Neural-network predictions for materials that may not exist (not simulated directly)

When the β-Al$_{0.5}$In$_{0.25}$Ga$_{1.25}$O$_{3}$/β-AlGaO$_{3}$ heterojunction on β-In$_{2}$O$_{3}$(010) is calculated with an ML model of a dielectric-dependent hybrid with spin–orbit coupling (remark: this method failed a lab check), the barrier height for electrons going from β-Al$_{0.5}$In$_{0.25}$Ga$_{1.25}$O$_{3}$ to β-AlGaO$_{3}$ is 0.62 eV.

We ran an ML model of a dielectric-dependent hybrid with spin–orbit coupling on KTa0.5Nb0.5O3/Ba0.5Sr0.5TiO3 on SrTiO3(001) (remark: this method failed a lab check) and found that its barrier height for electrons going from KTa$_{0.5}$Nb$_{0.5}$O$_{3}$ to Ba$_{0.5}$Sr$_{0.5}$TiO$_{3}$ is 0.33 eV.

When PbHfO3/LaAl0.25Sc0.75O3 on BaTiO3(001) is calculated with an ML model of a dielectric-dependent hybrid with spin–orbit coupling (remark: this method failed a lab check), the barrier height for electrons going from PbHfO$_{3}$ to LaAl$_{0.25}$Sc$_{0.75}$O$_{3}$ is 2.48 eV.

We ran an ML model of a dielectric-dependent hybrid with spin–orbit coupling on KTaO3/LaSc0.75In0.25O3 on PbHfO3(001) (remark: this method failed a lab check) and found that its barrier height for electrons going from KTaO$_{3}$ to LaSc$_{0.75}$In$_{0.25}$O$_{3}$ is 2.65 eV.

When the PbTi$_{0.25}$Hf$_{0.75}$O$_{3}$/SrTi$_{0.75}$Zr$_{0.25}$O$_{3}$ heterojunction on PbZr$_{0.5}$Sn$_{0.5}$O$_{3}$(001) is calculated with an ML model of a dielectric-dependent hybrid with spin–orbit coupling (remark: this method failed a lab check), the barrier height for electrons going from PbHf$_{0.75}$Ti$_{0.25}$O$_{3}$ to SrZr$_{0.25}$Ti$_{0.75}$O$_{3}$ is -0.52 eV.

When the SrTi$_{0.75}$Sn$_{0.25}$O$_{3}$/LaSc$_{0.75}$Lu$_{0.25}$O$_{3}$ heterojunction on PbTiO$_{3}$(001) is calculated with an ML model of a dielectric-dependent hybrid with spin–orbit coupling (remark: this method failed a lab check), the barrier height for electrons going from SrSn$_{0.25}$Ti$_{0.75}$O$_{3}$ to LaLu$_{0.25}$Sc$_{0.75}$O$_{3}$ is 2.74 eV.

We ran an ML model of a dielectric-dependent hybrid with spin–orbit coupling on the β-Ga$_{2}$O$_{3}$/β-Ga$_{1.75}$Al$_{0.25}$O$_{3}$ heterojunction on β-Al$_{0.25}$In$_{0.5}$Ga$_{1.25}$O$_{3}$(001) (remark: this method failed a lab check) and found that its barrier height for electrons going from β-Ga$_{2}$O$_{3}$ to β-Al$_{0.25}$Ga$_{1.75}$O$_{3}$ is 0.17 eV.

When the LaIn$_{0.5}$Al$_{0.5}$O$_{3}$/PbTiO$_{3}$ heterojunction on La$_{0.5}$Y$_{0.5}$Ga$_{0.5}$Sc$_{0.5}$O$_{3}$(001) is calculated with an ML model of a dielectric-dependent hybrid with spin–orbit coupling (remark: this method failed a lab check), the barrier height for electrons going from LaAl$_{0.5}$In$_{0.5}$O$_{3}$ to PbTiO$_{3}$ is -2.76 eV.